These calculated values have been blurred a little, so none is exact.

The metastable Ec − ε(+1/+2) obtained with approximate DFT-HSE06 for the (N_O–Ti_Hf) defect complex in ordered Hf0.5Zr0.5O2 (Pc, an ordered alloy) is about 3.6 eV.
Within approximate DFT-HSE06, the metastable Ec − ε(0/+1) for the (P_Si–P_Si) defect complex in zircon-type ZrSiO4 comes to 1.39 eV.
For C on O's site next to Ti on Hf's site in monoclinic HfO2 (P21/c) (remark: C_O–Ti_Hf(+6) may not be converged), the metastable Ec − ε(+5/+6) expected from approximate DFT-HSE06 is 2.51 eV.
Method: approximate DFT-HSE06; property: metastable Ec − ε(-2/-1); structure: the (Ge_Al–Mg_Al) defect complex in sapphire (aluminium oxide); value: 2.89 eV.
Question: For the (Hf_Al–Si_Al) defect complex in corundum (aluminium oxide), what is the metastable Ec − ε(+1/+2) in approximate DFT-HSE06? Answer: 1.3 eV.
For the (Hf_In–V_Zn) defect complex in InGaZnO4 (IGZO) (P2/m, an ordered alloy), we find the approximate DFT-HSE06 metastable Ec − ε(-1/0) to be 2.60 eV.
Our approximate DFT-HSE06 estimate of the metastable Ec − ε(0/+1) for the (N_O–Si_Ge) defect complex in tetragonal germanium oxide is 4.01 eV.
Modelling the (Mg_Zr–Si_Zr) defect complex in baddeleyite (zirconium oxide) (remark: the host may rearrange around Mg_Zr–Si_Zr(0)) with approximate DFT-HSE06, one finds that the metastable Ec − ε(-1/0) is about 2.6 eV.
Property: metastable Ec − ε(+2/+3); system: the (C_O–C_O) defect complex in monoclinic gallia; approximate DFT-HSE06 value: about 3.35 eV.
Density functional theory with approximate DFT-HSE06 puts the metastable Ec − ε(0/+1) for the (N_P–P_In) defect complex in zinc blende indium(III) phosphide (F-43m) at 0.80 eV.
The approximate DFT-HSE06 data give the metastable Ec − ε(-2/-1) for the (F_O–Ge_La) defect complex in hexagonal lanthanum(III) oxide (remark: the host may rearrange around F_O–Ge_La(-2)) as 0.86 eV.
Result for Be on Al's site next to Ge on Al's site in wurtzite AlN (P63mc), approximate DFT-HSE06 level, metastable Ec − ε(-2/-1): 1.25 eV.
Modelling the (F_O–La_Al) defect complex in alpha-aluminium oxide with approximate DFT-HSE06, one finds that the metastable Ec − ε(0/+1) is about 0.73 eV.
